These calculated values have been blurred a little, so none is exact.

According to approximate r2SCAN+rVV10 with HSE06 band edges, the valence band lineup (arsenene measured from HfSSe) for monolayer HfSSe stacked on monolayer arsenene (remark: this method failed a lab check: barrier for holes) equals 0.1 eV.
Approximate r2SCAN+rVV10 with HSE06 band edges valence band lineup (CdI2 measured from GeBi2Te4) for monolayer GeBi2Te4 stacked on monolayer CdI2 (remark: this method failed a lab check: barrier for holes): about -1.42 eV.
Going by approximate r2SCAN+rVV10 with HSE06 band edges, the valence band lineup (MoSi2N4 measured from CaI2) for monolayer CaI2 stacked on monolayer MoSi2N4 (remark: this method failed a lab check: barrier for holes) should be about 1.39 eV.
The table lists the approximate r2SCAN+rVV10 with HSE06 band edges valence band lineup (Mo0.75W0.25Te2 measured from ZrS2) for ZrS2 on Mo0.75W0.25Te2 (remark: unreliable, as it has next to no gap; this method failed a lab check: barrier for holes) as about 1.46 eV.
If you need the valence band lineup (ZrSe2 measured from MoSTe) for monolayer MoSTe stacked on monolayer ZrSe2 (remark: unreliable, as it has next to no gap; this method failed a lab check: barrier for holes), approximate r2SCAN+rVV10 with HSE06 band edges gives -0.98 eV.
Estimated valence band lineup (CdBr2 measured from CaFI) for monolayer CaFI stacked on monolayer CdBr2 (remark: this method failed a lab check: barrier for holes) (approximate r2SCAN+rVV10 with HSE06 band edges): -1.0 eV.
For MoSeTe on CdI2 (remark: this method failed a lab check: barrier for holes), approximate r2SCAN+rVV10 with HSE06 band edges gives the valence band lineup (CdI2 measured from MoSeTe) as -1.24 eV.
Modelling monolayer SrFI stacked on monolayer MoTe2 (remark: this method failed a lab check: barrier for holes) with approximate r2SCAN+rVV10 with HSE06 band edges, one finds that the valence band lineup (MoTe2 measured from SrFI) is about 2.45 eV.
The entry for monolayer SnS stacked on monolayer MoTe2 (remark: this method failed a lab check: barrier for holes) records the approximate r2SCAN+rVV10 with HSE06 band edges valence band lineup (MoTe2 measured from SnS) as about 0.0 eV.
Using approximate r2SCAN+rVV10 with HSE06 band edges, we find that the valence band lineup (TiNBr measured from PbI2) for PbI2 on TiNBr (remark: this method failed a lab check: barrier for holes) is -0.1 eV.
In the approximate r2SCAN+rVV10 with HSE06 band edges description of GaGeTe on GeSe (remark: this method failed a lab check: barrier for holes), the valence band lineup (GeSe measured from GaGeTe) is about 0.33 eV.
This section concerns monolayer SnS stacked on monolayer WSi2N4 (remark: this method failed a lab check: barrier for holes), whose valence band lineup (WSi2N4 measured from SnS) in approximate r2SCAN+rVV10 with HSE06 band edges is about -0.9 eV.
If approximate r2SCAN+rVV10 with HSE06 band edges is used for monolayer PbI2 stacked on monolayer SiH (remark: this method failed a lab check: barrier for holes), the resulting valence band lineup (SiH measured from PbI2) is 0.99 eV.
The approximate r2SCAN+rVV10 with HSE06 band edges result for the valence band lineup (Mo0.75W0.25S2 measured from MoTeS) of monolayer MoTeS stacked on monolayer Mo0.75W0.25S2 (remark: this method failed a lab check: barrier for holes) is about 0.30 eV.
